Task: estimate the ML-r²SCAN with HSE06 band edges result for interstitial Be in MnBeSe2 in I-42d (in the growth that favours it most) (remark: further charges may be stable).
Answer: defect formation energy ΔHD,q (q = 0, EF = EV) 3.6 eV

Task: estimate the ML-HSE06 result for BaMgAsF in P3m1.
Answer: estimated SOC-corrected minimum direct gap 2.6 eV

Task: estimate the ML-r²SCAN+rVV10 result for BaZnCdTe3 in Cmcm.
Answer: F_vib(298 K) -71 meV atom⁻¹

Task: estimate the ML-r2SCAN result for Ba3Ca3AgPtAu10 in Amm2.
Answer: visible transmittance T_vis at a film thickness of 10 nm 37 %